Surrogate-model predictions

CsICl2(01-12)/ZnSe(110) stack | estimated r2SCAN+rVV10 | work of separation 0.33 J m⁻²
ScS(100)/Pt3Ge2(101) stack | estimated r2SCAN+rVV10 | work of separation 1.85 J m⁻²
YB12(111)/AgAlSe2(101) stack | estimated r2SCAN+rVV10 (remark: this method failed a lab check: work of separation) | work of separation 1.27 J m⁻²
NdS2(100)/Ca2SnO4(010) stack | estimated r2SCAN+rVV10 | work of separation 1.18 J m⁻²